{"formula": "RaSm2PdO5", "sg": "No. 127", "xc": "ML-r2SCAN meta-GGA", "effective mass of holes [m_e]": 3}
{"formula": "C10H17NO6", "sg": "No. 4", "xc": "ML-r²SCAN+rVV10", "effective mass of holes [m_e]": 10}
{"formula": "FrAu2As", "sg": "No. 63", "xc": "ML-r²SCAN+rVV10", "effective mass of holes [m_e]": 0.6}
{"formula": "MgMnO2", "sg": "No. 59", "xc": "ML-r²SCAN+U", "effective mass of holes [m_e]": 3.0}
{"formula": "Ba3La8AuF32", "sg": "No. 8", "xc": "ML-r2SCAN meta-GGA", "effective mass of holes [m_e]": 24}
{"formula": "In12Ga4Rh2O15", "sg": "Pmn21", "xc": "ML-r2SCAN meta-GGA", "effective mass of holes [m_e]": 3}
{"formula": "Gd2CoO4", "sg": "P321", "xc": "ML-r²SCAN+U", "effective mass of holes [m_e]": 6}
{"formula": "Am3O4Cl", "sg": "No. 63", "xc": "ML-r2SCAN meta-GGA", "effective mass of holes [m_e]": 10}
{"formula": "Ce4HfO10", "sg": "No. 166", "xc": "ML-r2SCAN meta-GGA", "effective mass of holes [m_e]": 2.0}
{"formula": "HgNi2O4", "sg": "No. 13", "xc": "ML-r²SCAN+U", "effective mass of holes [m_e]": 1.9}
{"formula": "AgInW2O8", "sg": "No. 12", "xc": "ML-r²SCAN+rVV10, averaged at 300 K", "average effective mass of holes [m_e]": 5}
{"formula": "Ba3Nb32VO56", "sg": "No. 1", "xc": "ML-r2SCAN meta-GGA", "effective mass of holes [m_e]": 11}
{"formula": "Fr3RuH7", "sg": "No. 42", "xc": "ML-r2SCAN meta-GGA", "effective mass of holes [m_e]": 16}
{"formula": "Rb3Tl3CaBr8", "sg": "No. 166", "xc": "ML-r²SCAN+rVV10", "effective mass of holes [m_e]": 2.5}
{"formula": "Sr2CoSbO6", "sg": "No. 2", "xc": "ML-r²SCAN+U", "effective mass of holes [m_e]": 1.8}
{"formula": "Sr3Ca3Y12S28", "sg": "Imm2", "xc": "ML-r2SCAN meta-GGA", "effective mass of holes [m_e]": 2.1}
{"formula": "CsKAgNbS4", "sg": "No. 43", "xc": "ML-r²SCAN+rVV10, without spin-orbit coupling, averaged at 300 K, over all directions", "average effective mass of holes [m_e]": 2.3}
{"formula": "Na6CoBr8", "sg": "No. 1", "xc": "ML-r²SCAN+U", "effective mass of holes [m_e]": 6}
{"formula": "Sr2OsRhO6", "sg": "No. 12", "xc": "ML-r2SCAN meta-GGA", "effective mass of holes [m_e]": 2.0}
{"formula": "BiNbO4", "sg": "No. 4", "xc": "ML-r2SCAN meta-GGA", "effective mass of holes [m_e]": 2.6}
{"formula": "CrZr3N6", "sg": "No. 36", "xc": "ML-r2SCAN meta-GGA", "effective mass of holes [m_e]": 1.5}
{"formula": "Mn2GeSe4", "sg": "I-42m", "xc": "ML-r²SCAN+rVV10", "effective mass of holes [m_e]": 2.0}
{"formula": "CuIn2F8", "sg": "No. 12", "xc": "ML-r2SCAN meta-GGA", "effective mass of holes [m_e]": 15}
{"formula": "orthorhombic Sc2Mo3O12", "xc": "ML-r2SCAN meta-GGA", "effective mass of holes [m_e]": 9}
{"formula": "K2PuBr4F2", "sg": "No. 12", "xc": "ML-r²SCAN+rVV10", "effective mass of holes [m_e]": 2.5}
{"formula": "Ge14H8Cl5O3PAs", "sg": "P-1", "xc": "ML-r²SCAN+rVV10", "effective mass of holes [m_e]": 2.0}
{"formula": "YFe7F24", "sg": "No. 165", "xc": "ML-r2SCAN meta-GGA", "effective mass of holes [m_e]": 7}
{"formula": "Sr4Sb2O9", "sg": "No. 1", "xc": "ML-r2SCAN meta-GGA", "effective mass of holes [m_e]": 14}
{"formula": "Ag2LaYO4", "sg": "No. 10", "xc": "ML-r2SCAN meta-GGA", "effective mass of holes [m_e]": 1.8}
{"formula": "BaSrZnAs2", "sg": "No. 36", "xc": "ML-r²SCAN+rVV10", "effective mass of holes [m_e]": 0.4}
{"formula": "CsKAgPO4", "sg": "No. 62", "xc": "ML-r2SCAN meta-GGA", "effective mass of holes [m_e]": 4}
{"formula": "Cu2CoTiS4", "sg": "No. 121", "xc": "ML-r²SCAN+rVV10", "effective mass of holes [m_e]": 1.8}